Surrogate-model predictions

estimated r2SCAN+rVV10 run on I-42m V3S(110) on Fm-3m SrS(100) (remark: this method failed a lab check: work of separation) finished: ideal work of separation = 1.1 J/m2
estimated r2SCAN+rVV10 run on rhombohedral Al2O3(0001) on a cubic SrF2(111) substrate finished: ideal work of separation = 1.07 J/m2
estimated r2SCAN+rVV10 run on Fm-3m VH2(111) on P63/mmc Ti(10-11) finished: ideal work of separation = 3.96 J/m2
estimated r2SCAN+rVV10 run on 4H SiC(10-10) on I4/m Ba2CaWO6(101) finished: ideal work of separation = 2.2 J/m2
estimated r2SCAN+rVV10 run on Fm-3m K2O(111) on Fm-3m NaF(100) finished: ideal work of separation = 0.24 J/m2
estimated r2SCAN+rVV10 run on Pm-3m TbHg(110) on Pnma Fe3C(010) finished: ideal work of separation = 3.16 J/m2
estimated r2SCAN+rVV10 run on P6/mmm HfB2(10-11) on Pm-3m ScAl3(100) finished: ideal work of separation = 3.14 J/m2
estimated r2SCAN+rVV10 run on L12 TmIn3(110) on a ζ-Fe2N-type V2C(010) substrate finished: ideal work of separation = 3.02 J/m2
estimated r2SCAN+rVV10 run on CsCl-type TbMg(111) on a cubic LiBr(100) substrate (remark: this method failed a lab check: work of separation) finished: ideal work of separation = 0.66 J/m2
estimated r2SCAN+rVV10 run on cubic YH2(111) on a cubic Nb3Pt(111) substrate finished: ideal work of separation = 2.71 J/m2
estimated r2SCAN+rVV10 run on MAX-phase Zr2InN(10-10) on a scheelite-type CaZnF4(112) substrate (remark: this method failed a lab check: work of separation) finished: ideal work of separation = 1.12 J/m2
estimated r2SCAN+rVV10 run on tetragonal Ba2CaWO6(001) on an orthorhombic LaYO3(100) substrate finished: ideal work of separation = 1.28 J/m2
estimated r2SCAN+rVV10 run on cubic ZrRh3(110) on a tetragonal Ta3B2(110) substrate finished: ideal work of separation = 5.31 J/m2
estimated r2SCAN+rVV10 run on marcasite-type NiSb2(010) on a hexagonal GaN(11-20) substrate (remark: this method failed a lab check: work of separation) finished: ideal work of separation = 0.79 J/m2
estimated r2SCAN+rVV10 run on hexagonal Zn(0001) on an orthorhombic Sc2Te3(001) substrate (remark: this method failed a lab check: work of separation) finished: ideal work of separation = 0.51 J/m2
estimated r2SCAN+rVV10 run on Fm-3m Co2FeAl(100) on P4/nmm LaOCl(001) (remark: this method failed a lab check: work of separation) finished: ideal work of separation = 0.92 J/m2